## ScIn3/InGaP2 (110) Schottky contact
ML-r²SCAN results
interfacial energy: 0.31 J m⁻²

## BaVP2O8 (112) (C2/m, #12), from the bulk band edges
ML-r²SCAN+U results
IP: 7.20 eV

## Ga2Ge2Se (I4_1/amd, #141)
ML-r²SCAN results
ΔEf: -0.25 eV per atom

## non-crystalline Ta2O5/La2O3-doped SiO2 (9 mol% Ta2O5 and 4 mol% La2O3)
ML-r²SCAN+rVV10 results
remark: a learned potential made the glass
Young's modulus of elasticity: 64 GPa

## Y5Sc4Al4 (I4/m), (210) surface
ML-r²SCAN results
E_surf: 1.23 J m⁻²

## Ca3HfTl5F17 (P21)
ML-r²SCAN results
modulus of elasticity in shear: 16.6 GPa

## Rb7O2Cl3 (I4/mmm, #139), Rb vacancy defect
ML-HSE results
remark: further charges may be stable
acceptor ionization energy (0/-1): 0.68 eV

## PtRbCsTe2 (100) (Imm2, #44)
ML-r²SCAN+rVV10 results
E_surf: 0.44 J m⁻²

## non-crystalline Fe59B23Si18
ML-r²SCAN results
remark: a learned potential made the glass; the modulus is about 15% above a fully relaxed glass's
Young's modulus of elasticity: 193 GPa

## MgCu2SiSe2S2 (Fmm2, #42), P replacing Si
ML-HSE results
remark: further charges may be stable
acceptor ionization energy (0/-1): 1.65 eV

## non-crystalline Y2O3-SiO2-B2O3 (40 mol% SiO2 and 19.2 mol% B2O3, balance Y2O3)
ML-r²SCAN+rVV10 results
remark: a learned potential made the glass
formation energy per atom (E_form): -3.37 eV per atom

## Rh3Ni3Hf10 (I422, #97)
ML-r²SCAN results
predicted bandgap energy: 0.00 eV

## AgCSiO3F3 (R-3), (21-31) surface, from the bulk band edges
ML-r²SCAN+rVV10 results
IP: 6.97 eV

## Ag8Ni12Ga3ZnCa6 (Pmmn, #59)
ML-PBEsol + SOC results
electron-phonon resistivity at 300 K: 21.8 uOhm cm

## Ni3Ge on ZnO(0001)
ML-r²SCAN results
interfacial energy: 1.56 J m⁻²

## BiGa0.75Sc0.25O3/Ca0.5Pb0.5SnO3 (substrate: SrTiO3(001))
an ML model of a dielectric-dependent hybrid + SOC results
remark: this method failed a lab check
conduction band lineup (second layer measured from the first layer): 0.07 eV

## In0.4375Ga0.5625As0.9375Sb0.0625/In0.4375Al0.5625As on InP(110)
ML-HSE06 + SOC results
remark: this method failed a lab check
conduction band lineup (second layer measured from the first layer): 0.57 eV

## film of Bi2Se3O10 (100) (C2/c) on BaNiF6 (10-10) (R-3m)
ML-r²SCAN+rVV10 results
remark: this method failed a lab check
W_sep: 0.34 J m⁻²

## Mg2NF (001) (I4_1/amd)/ZrO2 (111) (Fm-3m) stack
ML-r²SCAN+rVV10 with HSE06 band edges results
valence band lineup (film measured from the substrate): 2.06 eV

## non-crystalline Ni42Ti38H20 (mass density 2.378 g cm⁻³)
ML-r²SCAN results
remark: a learned potential made the glass
DC dielectric constant: 16.8

## Nb2Ba2O7 (Cmc2_1, #36), N replacing O
ML-HSE results
remark: further charges may be stable
acceptor ionization energy (0/-1): 1.86 eV

## HgMgRb2Br3F3 (P1, #1), for T = 300 K
ML-r²SCAN results
phonon thermal conductivity of the isotopically pure crystal: 0.49 W m-1 K-1

## Sb2TeSe3 (P1)
ML-HSE results
predicted bandgap energy: 0.94 eV

## In0.75Al0.25As0.125Sb0.875/In0.5Al0.5Sb on InSb(001)
ML-HSE06 + SOC results
remark: this method failed a lab check
conduction band lineup (second layer measured from the first layer): 0.41 eV